{"formula": "Fe6VTa8Mg", "sg": "#57", "xc": "ML-r²SCAN", "predicted band gap [eV]": 0.00}